Within ML-r2SCAN and HSE06, Ba2V2Cu7Ge3O20 (C2/m, no. 12) is found to have an electronic permittivity of 3.86.
Within ML-HSE06, RbDyZnSe3 (Cmcm) is found to have an electronic permittivity of 4.94.
GaSbRhI5Cl12 (P-1, no. 2) was studied in ML-r2SCAN and r2SCAN+rVV10, where its electronic permittivity equals 4.20.
Within ML-r2SCAN+U, Na2Ni5O10 (C2/m, no. 12) is found to have an electronic permittivity of 6.41.
Within ML-HSE06, Na5SbS4 (Cmc21) is found to have an electronic permittivity of 4.14.
Within ML-HSE06, Na3As4OI2Cl4F7 (P1) is found to have an electronic permittivity of 2.70.
Sr2LaWO6 (P21/c) was studied in ML-r2SCAN+U and HSE06, where its electronic permittivity equals 4.34.
Within ML-r2SCAN and r2SCAN+rVV10, Ga4Se3 (Pnnm, no. 58) is found to have an electronic permittivity of 12.1.